These calculated values have been blurred a little, so none is exact.

We consider the As-doped a-Ti0.50Si0.50/Si contact (sample 3, dopant on Si site 1 in plane 4, with 4 Si neighbors), for which the approximate HSE06 + SOC impurity segregation energy from the bulk is -0.14 eV.
Property: impurity segregation energy from the bulk; system: P_Si at the a-Ti0.50(Si,Ge)0.50/Si0.5Ge0.5 interface (sample 3, plane 2, site 1, coordinated by 4 Si); approximate r²SCAN (Ansatz, on VASP's structure) value: about -1.29 eV.
Modelling the B-doped a-Ti0.50Si0.50/Si contact (sample 16, dopant on Si site 2 in plane 3, with 4 Si neighbors) with approximate r²SCAN (Ansatz, unrelaxed, k points: 2), one finds that the impurity segregation energy from the bulk is -0.60 eV.
Method: approximate HSE06 (VASP, unrelaxed); property: impurity segregation energy from the bulk; structure: a substitutional sulfur impurity at the Si0.5Ge0.5/amorphous Ti0.62(Si,Ge)0.38 junction (sample 3, atomic plane 3, germanium site 3, adjacent to 1 titanium, 1 germanium and 2 silicon atoms); value: about -1.6 eV.
Note on the Ga-doped a-Ti0.50(Si,Ge)0.50/Si0.5Ge0.5 contact (wide sample 3, dopant on Si site 1 in plane 3, coordination: 1 Ge + 3 Si): impurity segregation energy from the bulk with approximate r²SCAN (Ansatz, on VASP's structure) is about -0.17 eV.
In approximate r²SCAN (Ansatz, unrelaxed), the impurity segregation energy from the bulk associated with P_Si at the a-Ti0.50Si0.50/Si contact (sample 7, plane 2, site 2, neighbours: 1 Ti, 4 Si) is -0.25 eV.
This section concerns As in a void of the film (site 1, with 4 Ti, 2 Ge and 1 Si as neighbours) at a contact of amorphous Ti0.62(Si,Ge)0.38 on Si0.5Ge0.5, sample 4, whose impurity segregation energy from the bulk in approximate HSE06 + SOC is -0.8 eV.
The approximate HSE06 + SOC prediction for the impurity segregation energy from the bulk of As_Si at the a-Ti0.33(Si,Ge)0.67/Si0.5Ge0.5 contact (sample 4, plane 1, site 3, neighbors: 2 Ti, 2 Ge, 2 Si) is about -0.52 eV.
Within the approximate r²SCAN (Ansatz, on VASP's structure) approximation, the impurity segregation energy from the bulk for In_Si at the a-Co0.50Si0.50/Si contact (sample 1, plane 1, site 2, neighbours: 3 Co, 4 Si) takes the value -0.7 eV.
Estimated impurity segregation energy from the bulk for a substitutional phosphorus dopant at the amorphous-Ti0.50Si0.50-on-Si contact (wide sample 4, atomic layer 1, Si site 6, neighbouring atoms: 4 Ti and 3 Si) (approximate r²SCAN (VASP, relaxed, k points: 3)): about -0.74 eV.
For the impurity segregation energy from the bulk for the P-doped a-Ti0.33Si0.67/Si contact (sample 1, dopant on Si site 1 in plane 4, with 4 Si neighbors), the approximate HSE06 + SOC value is about -0.54 eV.
